These calculated values have been blurred a little, so none is exact

Formula  Space group  System  Method  Long-range migration barrier (within the (0 0 1) plane) [eV]
SiC  P63mc  H migration by the interstitial mechanism, 4H, charge +1  approximate r2SCAN  0.63